Approximate values from a learned model for materials that may not exist (not first-principles results).

When RhV3N (#221) is calculated with ML-r²SCAN, the interband contribution to ε_2 at 1.25 eV is 41.4.
When Y2LaN3 (#107) (at 300 kelvin) is calculated with ML-r²SCAN, the heat-capacity-weighted mean anharmonic linewidth relative to frequency (%) is 3.39.
When gamma-dinickel orthosilicate(311) surface is calculated with ML-r2SCAN+U, the estimated surface gap is 1.94 eV.
We ran ML-r²SCAN on Be2Zn4P6Se21 (C2) and found that its total IR intensity is 5813 km/mol.
We ran ML-r²SCAN on MgGe2O5 (#55) and found that its vibrational free energy F_vib at T = 298 K is 61 meV/atom.
When Ga7P4Pd24Au (P-3m1) is calculated with ML-r²SCAN, the interband contribution to ε_2 at 1 eV is 40.8.
When C12H12FIn5As3 (#2) is calculated with ML-r2SCAN + spin-orbit coupling, the hole-band spin splitting is 0.00 meV.
When VMnRbF6 (#74) is calculated with ML-r2SCAN+U, the energetic preference for ferromagnetism over the lowest-lying alternative ordering is -5 meV per magnetic atom.